Estimates, from a fitted model

# ML-estimated zero-frequency dielectric constant; ML-estimated coefficient of thermal expansion [ppm/K]; ML-estimated Debye temperature [kelvin]; ML-estimated forbidden gap [eV]
Bi₀.₂₇Y₀.₇₃VO₄, 19 5.7 401 2.88
SrB₃F₉, 4.8 19.9 257 9.14
WHo₃DyO₉, 20 8.2 402 3.69
AgNbS₃, 35 12.7 281 0.84
SmSiTaO₆, 24 5.5 460 4.56
MoZrSr₂O₆, 24 7.7 504 1.07
TaSrBaAs₃O₈, 15 11.5 303 3.45
BaHf₀.₁₅S₃Zr₀.₈₅ (space group Pnma), 70 12.7 294 1.72
BaMgAs2O7, 9 9.6 381 5.05
Pb₂MgS₃, 55 17.7 231 1.46
PbTi₀.₇₆Zr₀.₂₄O₃, 150 6.7 307 3.78
V₂Sr₂O₁₃S₃, 9 13.8 394 2.49
Fe₃Be₃Si₅H₃O₁₉, 8 5.8 671 3.02
MgP₂, 9 4.2 412 2.12
SnMgPr₂O₆, 19 9.1 464 4.67
AgGa₄Er₃Se₃O₂₀, 11 7.2 367 4.04
PbNiS₃, 21 13.7 221 0.71
Ca₂B₁₁H₇Se₂₂, 6.7 18.0 184 2.56
Pd₂Pr₂O₇, 15 8.7 439 1.18
Sr₂EuSbO₆ (space group R-3), 18 8.3 403 3.26
Ca0.6Sr0.4MnO3, 37 13.5 585 1.47
Ta₆Ca₂Sr₃O₂₀, 41 8.6 431 4.01
ZnNa₃Sb₃TeS₆, 23 19.8 213 1.71
SrZrSeO6, 12 8.8 426 4.16